Approximate values from a learned model for real and hypothetical materials (not calculations).

AlTiSe3 in Cmc2_1; ML-r²SCAN+rVV10; ρλ along the worst axis: 619 ×10⁻¹⁶ Ω m²